Learned estimates of DFT results (not simulated directly)

orthorhombic Ir2 Ni1 Zr1 (Pmm2) by ML-r2SCAN -> plasma frequency 4.53 eV
junction between Ba0.5Sr0.5Sn0.25Ge0.75O3 and Ba0.5Pb0.5Sn0.25Ti0.75O3, (001) orientation, at the in-plane lattice constant of PbTiO3 by an ML model of a dielectric-dependent hybrid + SOC (remark: this method failed a lab check) -> hole barrier from the first layer into the second -0.63 eV
rhombohedral Mn3 Ni2 (R-3m), (0001) face by ML-r2SCAN -> work function 4.01 eV
F-43m GaP(111)B on P63/mmc MoSe2(0001) by ML-r²SCAN+rVV10 (remark: this method failed a lab check) -> work of separation 0.41 J/m²